{"compound": "interface between nickel monoboride and 3C-SiC (100)", "method": "ML-r2SCAN", "interface energy [J/m²]": 1.17}
{"compound": "monolayer phosphorene on a cobalt disilicide (111) electrode", "method": "ML-r2SCAN+rVV10", "unrelaxed work of separation [J/m²]": 1.28}
{"compound": "Ti2Rh3Sn5", "space_group": "Cmc21", "method": "ML-r2SCAN", "bulk modulus [GPa]": 125}
{"compound": "Mn4BiAs2", "space_group": "#194", "system": "(10-10) surface", "method": "ML-PBEsol", "work function [eV]": 4.55}
{"compound": "Fm-3m Au(110) on Fm-3m BaSe(100)", "method": "ML-r2SCAN+rVV10 with HSE06 band edges", "remark": "this method failed a lab check", "electron barrier [eV]": 0.93}
{"compound": "Li2CdSiO4", "space_group": "#31", "system": "(110) surface", "method": "ML-r2SCAN", "ionization potential [eV]": 5.94}
{"compound": "Sc3BC3", "space_group": "#12", "method": "ML-r2SCAN", "resistivity at 300 K [μΩ cm]": 46.4}
{"compound": "MoZnP2", "space_group": "P63/mmc", "method": "ML-r2SCAN", "formation energy [eV per atom]": -0.38}
{"compound": "amorphous As16Sb20Te21Se43", "method": "ML-r2SCAN+D3", "remark": "a learned potential made the glass", "formation energy [eV/atom]": -0.04}
{"compound": "silver bromide (110) [Fm-3m]/BST50 (110) [I4mm] [perovskite (100)] interface", "method": "ML-r2SCAN+rVV10", "remark": "this method failed a lab check", "work of separation [J/m²]": 0.81}
{"compound": "amorphous 82Al2O3·18La2O3", "method": "ML-r2SCAN", "remark": "a learned potential made the glass", "static dielectric constant": 11.7}
{"compound": "amorphous Ge13As47Te29Se11", "method": "ML-r2SCAN+D3", "remark": "a learned potential made the glass", "estimated gap without tail states [eV]": 1.18}
{"compound": "amorphous 85TiO2·8PbO·7WO3", "method": "ML-r2SCAN+rVV10", "remark": "a learned potential made the glass", "Young's modulus [GPa]": 102}
{"compound": "CaZn2N2", "space_group": "#164", "system": "(0001) surface", "method": "ML-r2SCAN", "ionization potential [eV]": 3.95}
{"compound": "RbCoCr2S8", "space_group": "#2", "method": "ML-HSE06", "estimated band gap [eV]": 1.09}
{"compound": "LiLuTe2", "space_group": "#164", "system": "absolute temperature 300 K", "method": "ML-r2SCAN+rVV10", "isotopically pure lattice thermal conductivity [W/(m K)]": 2.61}